Estimates for ideal, clean interfaces

{"formula": "film of orthorhombic SrCaSn(001) on zinc-blende ZnTe(111)B", "xc": "ML-predicted r2SCAN+rVV10", "work of separation W_sep [J/m2]": 0.96}
{"formula": "film of monoclinic Nb6C5(110) on hexagonal Ho(10-10)", "xc": "ML-predicted r2SCAN+rVV10", "work of separation W_sep [J/m2]": 3.72}
{"formula": "film of fcc Au(111) on cubic Rb2SnCl6(110)", "xc": "ML-predicted r2SCAN+rVV10", "remark": "this method failed a lab check: work of separation", "work of separation W_sep [J/m2]": 0.32}
{"formula": "film of hexagonal NbN(10-11) on orthorhombic LaRh(010)", "xc": "ML-predicted r2SCAN+rVV10", "work of separation W_sep [J/m2]": 2.33}
{"formula": "film of β-WP2(010) on fcc Pb(100)", "xc": "ML-predicted r2SCAN+rVV10", "work of separation W_sep [J/m2]": 0.96}
{"formula": "I4/mmm ZrH2(101) on Im-3m K(100)", "xc": "ML-predicted r2SCAN+rVV10", "work of separation W_sep [J/m2]": 0.46}
{"formula": "I41/amd WB(112) on Pm-3m MgPd(110)", "xc": "ML-predicted r2SCAN+rVV10", "work of separation W_sep [J/m2]": 2.83}
{"formula": "Fm-3m Pt(110) on I41/amd Sn(100)", "xc": "ML-predicted r2SCAN+rVV10", "work of separation W_sep [J/m2]": 3.69}